crystal & space group & case & theory & remark & result \\
\hline
CuSi$_2$BAs$_4$ & I$\bar{4}$, No. 82 & - & ML-r2SCAN+rVV10 & - & shear modulus 68 GPa \\
La$_2$YMg & P4mm, No. 99 & - & ML-r2SCAN & - & plasma frequency 2.7 eV \\
amorphous Zn–Si–Ga–O (35.8 at.% Zn, 6.4 at.% Si, 3.7 at.% Ga and 54.1 at.% O) & - & - & ML-r2SCAN+rVV10 & a learned potential made the glass & Young's modulus 87 GPa \\
tetragonal Ga$_2$Te$_5$ (100)/TiO$_2$ (110) (P4$_2$/mnm) interface & - & - & ML-r2SCAN+rVV10 with HSE06 band edges & - & valence offset (film less substrate) 2.1 eV \\
Pm-3m TiRu(110) on P3121 Te(10-10) & - & - & ML-r2SCAN+rVV10 with HSE06 band edges & this method failed a lab check & electron barrier 0.3 eV \\
Bi4Ge5HO14(BO3) & P1 & - & ML-r2SCAN & - & electron effective mass 1.2 m_e \\
amorphous SnSbSe (atomic ratio Sn:Sb:Se = 8:17:75) & - & - & ML-r2SCAN+rVV10 & a learned potential made the glass & formation energy -0.1 eV/atom \\
Si$_2$Sb$_2$Te & P2/c, No. 13 & - & ML-r2SCAN+rVV10 & - & shear modulus 17 GPa \\
Hf$_5$N$_6$ & C2/m, No. 12 & neutral N vacancy (VN), at the N-rich extreme & ML-r2SCAN & - & formation energy 4.1 eV \\
P63/mmc Nd(0001) on Fd-3m YNi2(100) & - & - & ML-r2SCAN+rVV10 & this method failed a lab check & work of separation 2.7 J/m² \\
ZrPd$_5$As & P4/mmm, No. 123 & - & ML-r2SCAN & - & plasma frequency 2.8 eV \\
C$_{16}$H$_{14}$PbO$_7$ & P$\bar{1}$, No. 2 & - & ML-r2SCAN+rVV10 & - & electron effective mass 5 m_e \\
Ge$_3$P$_4$ & I$\bar{4}$2m, No. 121 & (100) surface & ML-r2SCAN & - & surface energy 0.6 J/m2 \\
amorphous Si–La–Al–O–N (20.9 at.% Si, 9.1 at.% La, 6.6 at.% Al, 59.6 at.% O and 3.8 at.% N) & - & - & ML-r2SCAN+rVV10 & a learned potential made the glass & Young's modulus 83 GPa \\
ZnCo$_9$Ni$_{16}$ & P4/mmm, No. 123 & - & ML-r2SCAN & without LO-TO splitting & highest zone-center phonon 302 cm-1 \\
CoPdSO6 & P-31c & at 300 K & ML-r2SCAN+U & - & isotopically pure lattice thermal conductivity 16 W/(m K) \\
Ir$_6$O & P$\bar{1}$, No. 2 & ($\bar{1}$11) surface & ML-r2SCAN & - & work function 5.5 eV \\
tetragonal Ca$_4$As$_2$O (001)/cubic AlAs (110) interface & - & - & ML-r2SCAN+rVV10 with HSE06 band edges & - & valence offset (film less substrate) 0.3 eV \\
Pm-3m RbGeI3(100) on P4/nmm BaHfN2(001) & - & - & ML-r2SCAN+rVV10 with HSE06 band edges & - & valence offset (film less substrate) 0.4 eV \\
Sr$_2$MgS$_3$ & Immm, No. 71 & - & ML-r2SCAN+rVV10 & - & shear modulus 35 GPa \\
bytízite (Cu$_3$SbSe$_3$) & - & Se interstitial (Se$_{\mathrm{i}}$) & ML-DD-RSH-CAM & further charges may be stable & transition level above valence band (+1/0) 0.3 eV \\
Ag$_3$InGeO$_5$ & P2$_1$/m, No. 11 & - & ML-r2SCAN & - & hole mass 1.9 m_e \\
LiAgSn$_6$Te$_4$Se$_4$ & P$\bar{6}$2m, No. 189 & - & ML-r2SCAN & - & shear modulus 16 GPa \\
Zr$_6$PtC$_4$ & Cmcm, No. 63 & - & ML-r2SCAN & - & plasma frequency 2.8 eV \\
MgRhF$_6$ & R$\bar{3}$, No. 148 & - & ML-r2SCAN+rVV10 & - & shear modulus 32 GPa \\
MnCr$_3$P$_6$Te$_2$O$_{24}$ & P1, No. 1 & vacancy-mediated P self-diffusion, ion charge: 2, path: the easiest & ML-HSE06 on a learned potential's paths & - & migration barrier 2.3 eV \\
S-Ga-As glass (17 at.% Ga and 6 at.% As, balance S) & - & - & ML-r2SCAN+rVV10 & a learned potential made the glass & density 2.7 g/cm³ \\
ZrPdCo & Pnma & Pd migration by the interstitial mechanism, path: the easiest & ML-r2SCAN on a learned potential's paths & - & migration barrier 0.5 eV \\
Al0.6875Ga0.3125As0.9375Sb0.0625/Al0.875Ga0.125As0.8125P0.1875 on GaAs(001) & - & - & ML-HSE06+SOC & this method failed a lab check & hole barrier from the first layer into the second 0.3 eV \\
La$_3$Sm$_2$Zn$_9$Cr$_5$Hg$_6$Te$_5$ & P3, No. 143 & - & ML-r2SCAN & - & bulk modulus 60 GPa \\
NiSn2Te3 & C2/m & - & ML-r2SCAN+rVV10 & - & shear modulus 21 GPa \\
Si$_7$Sn$_2$Pd$_2$Pt$_9$Au$_6$ & P4mm, No. 99 & - & ML-r2SCAN & - & estimated band gap 0.0 eV \\